Within ML-r²SCAN, K5(HF2)F4·2H2O (space group Pccn, orthorhombic) is found to have an electron effective mass of 0.57 m_e.